# Learned estimates of DFT results

Q: What does ML-r²SCAN give for ZnSe (110) covered by VRh3?
A: The interface energy is 1.1 J/m².